Machine-learning estimates, not calculations

{"formula": "Fm-3m Au(100) on P63/mmc NiSb(10-10)", "xc": "ML-predicted r2SCAN+rVV10", "work of separation [J/m²]": 1.7}